According to ML-DFT-r2SCAN, SrIr2In2 in P4/nmm has an intensity reflection coefficient at 633 nm of 60.1 %.
According to ML-DFT-r2SCAN, YPtMo in Cmcm has an intensity reflection coefficient at 633 nm of 57.0 %.
According to ML-DFT-r2SCAN, Li<sub>2</sub>CoN in #191 has an intensity reflection coefficient at 633 nm of 42.1 %.
At the ML-DFT-r2SCAN level, CaMg24Sc5AlRu in Imma shows an intensity reflection coefficient at 633 nm of 69.2 %.
According to ML-DFT-r2SCAN, Mn<sub>2</sub>W<sub>2</sub>IrAgAu<sub>2</sub> in #115 has an intensity reflection coefficient at 633 nm of 57.9 %.
At the ML-DFT-r2SCAN level, Nb<sub>4</sub>InC<sub>2</sub>O in #187 shows an intensity reflection coefficient at 633 nm of 52.1 %.
At the ML-DFT-r2SCAN level, MgPt3Ga in Cmcm shows an intensity reflection coefficient at 633 nm of 59.2 %.
At the ML-DFT-r2SCAN level, Ba<sub>2</sub>Pt<sub>6</sub>GaGe in #12 shows an intensity reflection coefficient at 633 nm of 50.6 %.
At the ML-DFT-r2SCAN level, Ta<sub>2</sub>Mo<sub>2</sub>O<sub>3</sub> in #12 shows an intensity reflection coefficient at 633 nm of 47.4 %.
According to ML-DFT-r2SCAN, YbNiSb half-Heusler has an intensity reflection coefficient at 633 nm of 34.4 %.
At the ML-DFT-r2SCAN level, Hf<sub>2</sub>Zr<sub>3</sub>P<sub>2</sub> in #65 shows an intensity reflection coefficient at 633 nm of 54.4 %.
According to ML-DFT-r2SCAN, Y<sub>2</sub>CuGa<sub>8</sub> in #123 has an intensity reflection coefficient at 633 nm of 68.0 %.
At the ML-DFT-r2SCAN level, Ca4Ge8OsRu7 in Fm-3m shows an intensity reflection coefficient at 633 nm of 41.9 %.
At the ML-DFT-r2SCAN level, ScIrIn<sub>5</sub> in #123 shows an intensity reflection coefficient at 633 nm of 56.8 %.
According to ML-DFT-r2SCAN, PdZn<sub>3</sub> in #221 has an intensity reflection coefficient at 633 nm of 68.6 %.
According to ML-DFT-r2SCAN, Zr8Ta3Sn2Bi2N8 in P-6m2 has an intensity reflection coefficient at 633 nm of 56.3 %.